Estimates from a network trained on simulations for materials that may not exist (not first-principles results).

crystal; symmetry; functional; avg. Im ε_inter for λ from 800 to 2500 nm
Hf₄GeC₂Ga; No. 187; ML-r2SCAN meta-GGA; 28.5
Y₄AsSe₃; No. 139; ML-r2SCAN meta-GGA; 5.1